Approximate values from a learned model for materials that may not exist (not simulated directly).

We ran ML-r²SCAN on the iron indium germanide Fe3InGe (space group R-3m, no. 166) and found that its bulk modulus is 111 GPa.

We ran ML-r²SCAN on the Ti-Sn-Rh compound TiSnRh6 (space group P-4, no. 81) and found that its shear modulus is 114 GPa.

We ran ML-r²SCAN on Zn2Be2Se3S (space group C2) and found that its formation energy is -0.92 eV per atom.

We ran ML-r²SCAN on Mg2MnFe9S12 (space group P63/mcm) and found that its bulk modulus is 69 GPa.

When the (100) face of Al-Rh-W compound Al6Rh2W5 (space group Cmmm, no. 65) is calculated with ML-r²SCAN, the work function is 4.56 eV.

When the Ru(0001)/YF3(010) interface is calculated with ML-r²SCAN+rVV10 with HSE06 band edges, the electron barrier is 3.81 eV.

When the Ca3Hf/a-ZrO2 interface is calculated with ML-r²SCAN (remark: a learned potential made the glass), the unrelaxed work of separation is 3.60 J/m².

We ran ML-HSE on the Cd3Si3Ag6As2S15 (110) surface (space group Cm, no. 8) (from the bulk band edges) and found that its ionization potential is 6.17 eV.

When Li4CdGe2S7 (space group Cc) is calculated with ML-HSE, the predicted band gap is 3.72 eV.

When amorphous 55HfO2–45CaO (mol%) is calculated with ML-r²SCAN with HSE06's shift (remark: a learned potential made the glass; this method failed a lab check), the predicted Tauc gap is 5.54 eV.

When the Sc-Ni-Ga compound Sc2NiGa3 (space group P63/mmc, no. 194) is calculated with ML-r²SCAN, the plasma frequency is 3.17 eV.

We ran ML-r²SCAN on Cu4La4O4Se3S (space group P4mm, no. 99) and found that its hole mass is 0.95 m_e.

When RbBaInO3 (space group C2/m) is calculated with ML-r²SCAN (remark: without LO-TO splitting), the highest zone-center phonon frequency is 582 cm⁻¹.

When the Fe(110)/4H-structured SiC(11−20) interface is calculated with ML-r²SCAN+rVV10 with HSE06 band edges, the electron barrier is 1.38 eV.

When calcium metaniobate (space group Cmce, no. 64) is calculated with ML-HSE, the predicted band gap is 4.57 eV.

When La0.5Y0.5Al0.75Sc0.25O3/PbTiO3, pseudomorphic on CaZr0.5Ge0.5O3(001) is calculated with an ML model of a dielectric-dependent hybrid + spin-orbit coupling (remark: this method failed a lab check), the electron barrier from the first layer into the second is -3.13 eV.